Surrogate-model predictions

Task: estimate the ML-predicted r2SCAN+rVV10 result for the Fm-3m Ir(110)/P6₃mc CdS(10-10) interface (remark: this method failed a lab check: work of separation).
Answer: ideal work of separation (W_sep) 1.94 J m⁻²

Q: What does ML-predicted r2SCAN+rVV10 give for the C222₁ Y₃TaO₇(110)/P6₃/mmc MnTe(0001) interface?
A: The ideal work of separation (W_sep) is 0.8 J m⁻².

Q: What does ML-predicted r2SCAN+rVV10 give for the Fm-3m Pt(111)/P3₁12 V₆C₅(0001) interface?
A: The ideal work of separation (W_sep) is 5 J m⁻².

Q: What does ML-predicted r2SCAN+rVV10 give for the P6₃/mmc Tl(10-10)/R-3c LaCuO₃(01-12) interface?
A: The ideal work of separation (W_sep) is 2.35 J m⁻².

Task: estimate the ML-predicted r2SCAN+rVV10 result for the Pnnm Pd₂B(101)/P-6m2 GaSe(0001) interface (remark: this method failed a lab check: work of separation).
Answer: ideal work of separation (W_sep) 0.6 J m⁻²

Task: estimate the ML-predicted r2SCAN+rVV10 result for the P2₁/m TaS₃(10-2)/Fm-3m LuN(100) interface (remark: this method failed a lab check: work of separation).
Answer: ideal work of separation (W_sep) 0.62 J m⁻²

Task: estimate the ML-predicted r2SCAN+rVV10 result for a Cd(0001) coating on NbSi₂(0001) (remark: this method has passed no lab check, and failed one on pairs that react).
Answer: separation work 1.88 J m⁻²

Q: What does ML-predicted r2SCAN+rVV10 give for the Pbcn V₂C(111)/F-43m TiPtGe(110) interface (remark: this method failed a lab check: work of separation)?
A: The ideal work of separation (W_sep) is 3.8 J m⁻².

Task: estimate the ML-predicted r2SCAN+rVV10 result for the P3₁21 BaZnO₂(10-12)/P4₂/ncm AuBr(001) interface.
Answer: ideal work of separation (W_sep) 0.38 J m⁻²

Q: What does ML-predicted r2SCAN+rVV10 give for the Fm-3m Cu(110)/I-42d CuInS₂(110) interface (remark: this method failed a lab check: work of separation)?
A: The ideal work of separation (W_sep) is 1.53 J m⁻².

Q: What does ML-predicted r2SCAN+rVV10 give for the Pm-3m YAg(100)/P6₃/mmc Na₃As(0001) interface (remark: this method failed a lab check: work of separation)?
A: The ideal work of separation (W_sep) is 0.95 J m⁻².

Q: What does ML-predicted r2SCAN+rVV10 give for the Pm-3m CsBr(110)/Cc Cu₂SiS₃(010) interface?
A: The ideal work of separation (W_sep) is 0.33 J m⁻².

Task: estimate the ML-predicted r2SCAN+rVV10 result for the Fm-3m Rb₂O(111)/I4/mcm TlSe(100) interface.
Answer: ideal work of separation (W_sep) 0.45 J m⁻²

Q: What does ML-predicted r2SCAN+rVV10 give for the P6₃/mmc CrSb(10-10)/P4/mmm MnGa(001) interface?
A: The ideal work of separation (W_sep) is 2.67 J m⁻².

Task: estimate the ML-predicted r2SCAN+rVV10 result for the Fm-3m Co₂FeAl(110)/Pnma Ni₃B(010) interface.
Answer: ideal work of separation (W_sep) 4.41 J m⁻²

Q: What does ML-predicted r2SCAN+rVV10 give for the P4/nmm BaHCl(101)/Cmc2₁ Ca₃Ti₂O₇(100) interface?
A: The ideal work of separation (W_sep) is 0.5 J m⁻².

Q: What does ML-predicted r2SCAN+rVV10 give for the P6₃/mmc K₃P(0001)/P-3m1 Ho₂O₂Se(0001) interface?
A: The ideal work of separation (W_sep) is 0.33 J m⁻².

Q: What does ML-predicted r2SCAN+rVV10 give for a Ni(111) coating on quartz-structured SiO₂(0001) (remark: this method failed a lab check: a work of adhesion's change between two substrates)?
A: The separation work is 0.36 J m⁻².

Task: estimate the ML-predicted r2SCAN+rVV10 result for the P6₃/mmc InSe(0001)/Pbam Pb₃O₄(110) interface.
Answer: ideal work of separation (W_sep) 0.26 J m⁻²

Q: What does ML-predicted r2SCAN+rVV10 give for the Fd-3m Si(111)/R-3m CdCl₂(0001) interface?
A: The ideal work of separation (W_sep) is 0.26 J m⁻².

Task: estimate the ML-predicted r2SCAN+rVV10 result for the Pm-3m LaPb₃(111)/Pbam Pb₃O₄(110) interface (remark: this method failed a lab check: work of separation).
Answer: ideal work of separation (W_sep) 1.3 J m⁻²

Task: estimate the ML-predicted r2SCAN+rVV10 result for a Sn(100) coating on 4H-structured SiC(10−10) (remark: this method failed its lab check).
Answer: separation work 2.17 J m⁻²

Q: What does ML-predicted r2SCAN+rVV10 give for the Cmcm NiB(111)/I4/mmm TiGa₃(001) interface?
A: The ideal work of separation (W_sep) is 3.24 J m⁻².

Q: What does ML-predicted r2SCAN+rVV10 give for the P4/mmm FePt(001)/P-6m2 WN(10-12) interface?
A: The ideal work of separation (W_sep) is 5.33 J m⁻².